Approximate values from a learned model for real and hypothetical materials:

Au₂AgNi₆La₅Ca₁₀ (P3̄m1), La_Ag + Ag_La antisite pair, charge: 0 by ML-r2SCAN → energy to exchange two nearby atoms 1.35 eV
YNb₂Mn₉ intermetallic (R3̄) by ML-r2SCAN → energy of formation 0.04 eV/atom
Bi₅GaIn₃ intermetallic (P6₃/mcm) by ML-r2SCAN → plasma frequency 5.01 eV
Rb4Lu8In8O25 (P-3) by ML-r2SCAN → mean electron mass 0.53 m_e
Mg24Zn7NiSe32 (R3m) by ML-r²SCAN+rVV10 → bulk modulus 55 GPa
AlZnPSe (R3m), (112̄3)-oriented surface by ML-r2SCAN → ionization energy 5.76 eV
monoclinic ScNbO₄(010)/tetragonal CuInS₂(101) interface by ML-r²SCAN+rVV10 (remark: this method failed a lab check) → work of separation 0.58 J/m²
Sc4Ir2Pt (R-3m), (0001) surface by ML-r2SCAN → surface energy 1.31 J/m2
LaCuTe₂ (lanthanum copper telluride) (R3̄m) by ML-r²SCAN+rVV10 → estimated band gap 1.04 eV
Rb₃TiVCl₉ (rubidium titanium vanadium chloride) (P1) by ML-HSE06 → estimated band gap 1.94 eV
MgRhSi (Pnma), (100) surface by ML-r2SCAN → work function 3.34 eV
TiH₂ on a Cd₂SeTe(110) substrate by ML-r2SCAN → interface energy 0.83 J/m²